Values estimated by a neural network for possibly hypothetical materials (not first-principles results):

Task: estimate the ML-r2SCAN result for Ru₆Ga₁₅Cr₃Sr₂ [R3m].
Answer: bulk modulus B_0 112 GPa

Task: estimate the ML-r2SCAN+rVV10 result for TlMnLi₂ [Fm3̄m].
Answer: bulk modulus B_0 43.6 GPa

Q: What does ML-r2SCAN give for K₆CaP₂Au₂O₁₀ [P4₁2₁2]?
A: The bulk modulus B_0 is 45.2 GPa.

Q: What does ML-r2SCAN give for Ga₄Pd₂NiZr [R3̄m]?
A: The bulk modulus B_0 is 141 GPa.

Q: What does ML-PBEsol give for Hg₂ZnO₂ [P3m1]?
A: The bulk modulus B_0 is 75 GPa.

Q: What does ML-r2SCAN give for RaSrTiS4 [P21/c]?
A: The bulk modulus B_0 is 35.4 GPa.

Task: estimate the ML-r2SCAN+rVV10 result for Co3YCu3O6Cl2 [I4mm].
Answer: bulk modulus B_0 113 GPa

Q: What does ML-r2SCAN+rVV10 give for MnGeP₄O₁₄ [P1]?
A: The bulk modulus B_0 is 69 GPa.